Learned estimates of DFT results for real and hypothetical materials (not simulated directly):

| Crystal | Theory | Schottky barrier height for electrons [eV] |
|---|---|---|
| K(110)/La2O3(0001) | ML-r2SCAN+rVV10 with HSE06 band edges | 0.78 |
| Pt3Sn(111) on ZrO2(001) (baddeleyite structure) | ML-r2SCAN+rVV10 with HSE06 band edges | 1.70 |
| Ir(001) on HfGeO4(001) (scheelite structure) | ML-r2SCAN+rVV10 with HSE06 band edges | 2.46 |
| CuZn(110)/Si2N2O(010) | ML-r2SCAN+rVV10 with HSE06 band edges | 4.20 |
| NiAl(110)/Li2O(111) | ML-r2SCAN+rVV10 with HSE06 band edges | 5.34 |
| In(101)/layered boron nitride-structured BN(0001) | ML-r2SCAN+rVV10 with HSE06 band edges | 2.68 |
| Na(110)/AlN(10−10) | ML-r2SCAN+rVV10 with HSE06 band edges | 2.50 |
| Re(0001)/Y2Si2O7(110) | ML-r2SCAN+rVV10 with HSE06 band edges | 2.33 |